Surrogate-model predictions

* 4H-SiC, Ag on Si's site next to Ge on C's site: ML-HSE06 binding energy (positive if they attract) (Ag_Si(-3) + Ge_C(0) → Ag_Si–Ge_C(-3)) -0.06 eV
* baddeleyite-type HfO2, single O interstitial adjacent to a vacancy on the Hf sublattice: ML-predicted HSE06 binding energy (positive if they attract) (between neutral defects) 1.94 eV